These calculated values have been blurred a little, so none is exact

1. rhombohedral LaAlO3, Si in place of one Al atom next to a V_La vacancy: approximate HSE06 binding energy of the -2 complex 0.16 eV